# Estimates from a network trained on simulations for possibly hypothetical materials

[ML-r2SCAN] Au2GeO6Sr (10-14) surface in #148, from the bulk band edges: ionization energy = 6.7 eV